Machine-learning estimates, not calculations

α-quartz SiO2, Se replacing an O atom next to an extra, interstitial F atom by ML-HSE06 -> neutral complex dissociation energy 1.9 eV